crystal; symmetry; case; method; result
MgZnNi2F8; #65; at 300 K; ML-r2SCAN+U; phonon thermal conductivity of the isotopically pure crystal 10.7 W/m-K
hexagonal ZnO(10-10) on top of cubic TlBr(100); -; -; ML-r2SCAN+rVV10 with HSE06 band edges; valence band offset (ZnO relative to TlBr) -1.02 eV